Estimated by a model fitted to DFT

With ML-predicted HSE06, we obtain for the As_C-Ti_Si complex in 4H-SiC (remark: shallow levels aren't counted) a thermodynamic charge transition level (+1/0) from the valence band of 2.34 eV.

Calculations on the N_As-V_In complex in In0.5Ga0.5As, with In and Ga in alternate (001) planes (the real alloy is mostly random) with ML-predicted HSE06 yield a complex binding energy for total charge -2 of 0.36 eV.

With ML-r2SCAN, we obtain for interstitial Au atoms [+1] in GaSb in F-43m (zinc-blende) a hopping barrier for long-range diffusion of 0.36 eV.

Calculations on Fe at a site normally held by Al directly beside the P-on-O substitution in α-Al2O3 with ML-estimated HSE06 yield a binding energy (positive if they attract) (Fe_Al(0) + P_O(0) → Fe_Al–P_O(0)) of 1.24 eV.

Calculations on In on Si's site next to Nb on Si's site in zircon, ZrSiO4 with surrogate HSE06 yield a binding energy in the neutral charge state of 4.32 eV.

Calculations on the Ag_Ga-Sc_Ga pair in wurtzite GaN with ML-predicted HSE06 (remark: shallow levels aren't counted) yield an energy of the 0/-1 transition above the valence band top of 0.91 eV.

With ML-estimated HSE06, we obtain for the N_O substitutional defect and the I_O substitutional defect on neighbouring sites in bixbyite Sc2O3 a neutral-state association energy of 3.52 eV.

With ML-predicted HSE06, we obtain for an extra Na atom between lattice sites and a single Mn interstitial side by side in silicon a binding energy for all-neutral constituents of 0.35 eV.

Calculations on a complex of C at a Si site and I at a N site in β-Si3N4 in P63/m with ML-predicted HSE06 (remark: shallow levels aren't counted) yield a ε(-3/-4) − E_V of 5.78 eV.

With ML-estimated HSE06, we obtain for beryllium on the carbon site next to a nitrogen atom at an interstitial site in diamond (C) a neutral binding energy of 4.82 eV.

With surrogate r2SCAN, we obtain for Ta migration by the interstitial mechanism in La2O3 in P-3m1 (hexagonal, charge +3) a long-range migration barrier of 1.76 eV.

With surrogate HSE06, we obtain for one F atom in an interstitial position and Na at a site normally held by Zn on neighbouring sites in cubic ZnS (remark: shallow levels aren't counted) a CBM-referenced depth of ε(-1/-2) of 2.24 eV.